# A fitted model's guesses

formula	functional	remark	reversible work per unit area to separate the interface into two free surfaces [J m-2]
Li(110) on LaScO3(001) (orthorhombic perovskite structure)	ML-r²SCAN+rVV10	this method failed a lab check	1.24
Cu(111) in contact with ZrSi(210)	ML-r²SCAN+rVV10	this method failed a lab check	2.94
Bi(0001) in contact with WSi₂(110)	ML-r²SCAN+rVV10	this method failed a lab check	1.11
RuAl(110) in contact with Na₂O(111)	ML-r²SCAN+rVV10	this method failed a lab check	0.61
Cr(110) in contact with Ta₂B(101)	ML-r²SCAN+rVV10	this method failed a lab check	4.35
TiAl(101) in contact with WO₂(100)	ML-r²SCAN+rVV10	this method failed a lab check	2.61
Cd(0001) in contact with KBr(001)	ML-r²SCAN+rVV10	this method failed a lab check	0.29
Ni(001) in contact with LaOBr(001)	ML-r²SCAN+rVV10	this method failed a lab check	0.66
TiN(001) in contact with AlPO₄(10−12)	ML-r²SCAN+rVV10	this method failed a lab check	0.59
Al₃Sc(111) in contact with Sc-terminated ScB₂(0001)	ML-r²SCAN+rVV10	this method failed a lab check	2.74
Co(0001) on Si-ended CoSi(111) (FeSi structure)	ML-r²SCAN+rVV10	this method failed a lab check	3.82
Na(110) in contact with YPO₄(100)	ML-r²SCAN+rVV10	this method failed a lab check	0.54
La(111) in contact with V-terminated V₂AlC(0001)	ML-r²SCAN+rVV10	this method failed a lab check	3.00
Rh(111) on CdF2(111) (fluorite structure)	ML-r²SCAN+rVV10	this method failed a lab check	0.91
Na(110) on TiO2-ended SrTiO3(001) (cubic perovskite structure)	ML-r²SCAN+rVV10	this method failed a lab check	1.30
CuZn(110) on Nb2O5(100) (B-type pentoxide structure)	ML-r²SCAN+rVV10	this method failed a lab check	0.74